Surrogate-model predictions

When Be$_\text{i}$–Al$_\text{Hf}$ in orthorhombic Hf1 O2 (No. 29) is calculated with ML-predicted hybrid DFT (HSE06), the binding energy for Al$_\text{Hf}^{0}$ + Be$_\text{i}^{2+}$ → (Al$_\text{Hf}$-Be$_\text{i}$)$^{2+}$ (positive if bound) is 0.67 eV. We ran ML-hybrid DFT (HSE06) on Fe on La's site next to Sc on Al's site in rhombohedral LaAlO3 (R-3c) (remark: shallow levels aren't counted) and found that its ε(-/2-) − E$_{v}$ is 4.87 eV. When H$_\text{i}$–Mo$_\text{Ga}$ in β-Ga$_{2}$O$_{3}$ is calculated with ML-estimated hybrid DFT (HSE06), the binding energy for Mo$_\text{Ga}^{+}$ + H$_\text{i}^{+}$ → (Mo$_\text{Ga}$-H$_\text{i}$)$^{2+}$ (positive if bound) is -0.32 eV. When Fe on Zr's site next to Lu on Zr's site in HfZrO4 (Pc) (an ordered alloy) is calculated with estimated hybrid DFT (HSE06), the binding energy for E$_{F}$ = E$_{v}$ + E$_{g}$/2 (positive if bound) is -0.09 eV.